According to ML-r2SCAN with HSE06 band edges, Sc3Si5 on GaN(0001) (remark: this method failed a lab check) has an n-SBH of 0.73 eV.
According to ML-DFT-r2SCAN, a rhombohedral Y4SeS2(10-17) slab [R-3m] has a vacuum work function of 2.82 eV.
At the ML-DFT-HSE06 level, the As self-interstitial in monoclinic Cs3AsTe3 [C2/m] (remark: further charges may be stable) shows a (0/-) thermodynamic transition level above the valence band edge of 1.09 eV.
According to ML-HSE06+SOC, Zn0.1875Cd0.8125Se/GaAs0.5625P0.4375 on a (001) GaAs substrate (remark: this method failed a lab check) has a CBO (GaAs0.5625P0.4375 relative to Zn0.1875Cd0.8125Se) of 0.77 eV.
At the ML-r2SCAN+rVV10 level, a-Si0.38Y0.33Al0.21Zr0.08Ox (remark: a learned potential made the glass) shows a Young's modulus of 101 GPa.
According to ML-r2SCAN+rVV10, monolayer TiS3 on Cu(111) has a rigid work of separation of 1.35 J/m².
At the ML-r2SCAN+rVV10 level, TiAl (101) (P4/mmm)/HgCdTe2 (100) (P-4m2) [zincblende (110)] (remark: this method failed a lab check) shows an ideal work of separation (W_sep) of 1.53 J/m².
According to an ML model of a dielectric-dependent hybrid+SOC, BiAl0.25Sc0.75O3/KNbO3 on a (001) BaTiO3 substrate (remark: this method failed a lab check) has a VBO (BiAl0.25Sc0.75O3 relative to KNbO3) of 0.68 eV.
At the ML-DFT-r2SCAN level, Ba3MgSn3 [C2/m] shows an estimated E_g of 0.00 eV.
According to ML-DFT-HSE06, interstitial H in Au3ScO6 [P-1] (remark: further charges may be stable) has a (+/0) thermodynamic transition level above the valence band edge of 1.70 eV.
At the ML-r2SCAN+rVV10 level, rhombohedral Sr3S2Br2 [R-3m] shows a modulus of elasticity in shear of 15.0 GPa.
At the ML-r2SCAN+rVV10 level, monoclinic Pr6BeSb2Te3 [C2/m] shows an E_form of -1.37 eV atom⁻¹.
At the ML-vdW-DF-cx level, CaV3Cr2Ag2Au10 [P4/mmm] shows an E_form of -0.10 eV atom⁻¹.
According to ML-r2SCAN+rVV10 with HSE06 band edges, a Sr3Sn2O7 (100) (Cmcm)/Mg3Sb2 (0001) (P-3m1) stack has a VBO (Sr3Sn2O7 relative to Mg3Sb2) of -3.82 eV.
At the ML-r2SCANh level, tetragonal gallium phosphate (GaPO4) [I-4] shows a high-frequency relative permittivity of 2.30.
According to ML-DFT-HSE06, an orthorhombic lithium selenide Li2Se3(110) slab [Cmc2_1] (from the bulk band edges) has a VBM depth below vacuum of 5.67 eV.
At the ML-DFT-r2SCAN level, monoclinic Rb9Am3Mg9Ni3O28 [Pm] shows a compression modulus of 79 GPa.
At the ML-r2SCAN and r2SCAN+rVV10 level, monoclinic In4As2Se3 [P2_1] shows a high-frequency relative permittivity of 8.6.
At the ML-r2SCAN+rVV10 level, orthorhombic gold silver vanadium selenide AuAg2VSe4 [Ama2] shows an estimated E_g of 0.80 eV.
At the ML-DD-RSH-CAM level, a Mg-for-Al substitution in monoclinic Al6Se2S5 [Cc] (remark: further charges may be stable) shows a (0/-) thermodynamic transition level above the valence band edge of 1.11 eV.
At the ML model of a dielectric-dependent hybrid+SOC level, KTaO3/KTa0.25Nb0.75O3 on a (001) KTa0.25Nb0.75O3 substrate (remark: this method failed a lab check) shows a CBO (KTa0.25Nb0.75O3 relative to KTaO3) of -0.59 eV.
According to ML-DFT-r2SCAN, a rhombohedral intermetallic Ba3ScZnAu(10-11) slab [R-3m] has a vacuum work function of 2.37 eV.
At the ML-DFT-r2SCAN level, monoclinic francium magnesium hydride Fr3Mg2H7 [P2_1/m] shows a compression modulus of 18.2 GPa.
According to ML-DFT-r2SCAN, CsSnPb2Au [R3m] has a modulus of elasticity in shear of 11.9 GPa.
At the ML-DFT-PBEsol level, a tetragonal LaTeS(001) slab [P4/nmm] shows a vacuum work function of 4.96 eV.
At the ML-DFT-r2SCAN level, a tetragonal barium palladium platinum antimonide Ba2PdPt3Sb4(001) slab [P-4m2] shows a surface formation energy of 0.81 J/m².
At the ML-DFT-HSE06 level, Y2GeTe4 [Fd-3m] shows an estimated E_g of 1.10 eV.
According to ML-DFT-r2SCAN, triclinic BaLi2CuSF3 [P-1] has a m_e* of 0.71 m0.
At the ML-DFT-HSE06 level, orthorhombic Li2Ge2C5·10H2O [Aea2] shows an estimated E_g of 6.39 eV.
According to ML-DFT-r2SCAN, a monoclinic scandium magnesium oxide Sc2MgO4(001) slab [C2/m] (from the bulk band edges) has a VBM depth below vacuum of 6.63 eV.
According to ML-r2SCAN with HSE06's shift, a-In–Ge–S (16 at.% In, 60 at.% Ge and 24 at.% S) (remark: a learned potential made the glass; this method failed a lab check) has an estimated optical band gap (Tauc) of 0.41 eV.
According to ML-DD-RSH-CAM with spin-orbit coupling, ZnB2C8N8 [P-3m1] has an estimated E_g of 10.07 eV.